None of the values below was calculated or measured; each is a machine-learned estimate of what the named method would yield. Some random noise has been added.

For the binding energy (drop in energy from two distant neutral defects to one neutral pair) for substitutional In on the Ge site immediately neighbouring a single Re atom replacing Si in SiGe, the ML-estimated HSE06 value is 0.39 eV.
The pairing energy (isolated neutral defects minus neutral pair, positive if bound) that ML-estimated HSE06 assigns to a complex of Hf substituting for Ge and Au at a site normally held by Si at nearest-neighbour separation in SiGe (F-43m) is 0.87 eV.
Next is a single Ru interstitial at the plane of contact between amorphous HfSiO4 and Si(001) (remark: an idealized interface; a learned potential made the glass), where ML-estimated r2SCAN puts the segregation energy (best interface site versus semiconductor bulk, negative values favour pile-up) at -0.2 eV.
If you need the work of separation (relaxed, with the impurity staying on whichever surface gives the lower energy) for the Ru(0001)-on-B-ended VB2(0001) (aluminium diboride structure) interface carrying N at an areal density of 7.4 nm^-2 (remark: this method has passed no lab check, and failed one on pairs that react), ML-estimated r2SCAN+rVV10 gives 2.67 J/m².
With the ML-estimated HSE06 functional, the neutral-interstitial binding energy for Pt at an interstitial site bound to the vacancy-dopant cluster S4V in Ge works out to 1.64 eV.
For a film of Ba(110) on Ni2Si(210) (Co2Si structure) with Ti at an areal density of 8.9 nm^-2 at the interface (remark: not checked against measurements), the ML-estimated r2SCAN relaxed work of adhesion is 1.27 J/m².
Method: ML-estimated HSE06; property: defect-pair binding energy; structure: one Ru atom in place of a host Ge atom and an extra N atom between lattice sites in adjacent positions in the SiGe, ordered as zinc blende (the real alloy is random) lattice (remark: all defects neutral); value: 1.1 eV.
For a vacancy left by a missing As atom with a single Nb atom replacing Ga as its nearest neighbour in In0.5Ga0.5As, with In and Ga in alternate (001) planes (the real alloy is mostly random) (remark: all defects neutral), the pair binding energy at the ML-estimated HSE06 level of theory is about 1.0 eV.
According to ML-estimated r2SCAN, the relaxed separation work for an overlayer of Pb(001) on Sn-ended Zr2SnC(0001) (211 MAX structure) with 5.1 atoms of F per square nanometre at the buried interface (remark: not checked against measurements) equals 0.62 J/m2.
If ML-estimated HSE06 is used for a single Mo interstitial with W on the Ge sublattice as its nearest neighbour in Ge (Fd-3m), the resulting pairing energy (isolated neutral defects minus neutral pair, positive if bound) is 2.10 eV.
Using ML-estimated r2SCAN, we find that the work of separation (relaxed separated slabs minus the joined interface, per unit area, with the impurity on its preferred side) for TiN(001) deposited over an amount of C equivalent to 0.29 ML on HfO2(111) (baddeleyite structure) (remark: not checked against measurements) is 0.4 J/m2.
Result for interstitial Ti and an interstitial O atom side by side in Si, ML-estimated HSE06 level, complex binding energy (sum of the two neutral formation energies minus that of the neutral pair): 0.57 eV.
